Output of a DFT surrogate for possibly hypothetical materials (not simulated directly)

When SrCa2GaIrO6 (C2/c) is calculated with ML-DFT-HSE06, the predicted least direct gap is 3.23 eV.